Estimates for ideal, clean interfaces

{"compound": "face-centered cubic Pd(110)/tetragonal Cu2S(102) stack", "method": "surrogate r²SCAN+rVV10", "remark": "this method failed a lab check: work of separation", "work of separation [J/m²]": 2.5}
{"compound": "I-42d ZnSnP2(101) on R-3 CaSnO3(01-12)", "method": "surrogate r²SCAN+rVV10", "work of separation [J/m²]": 0.8}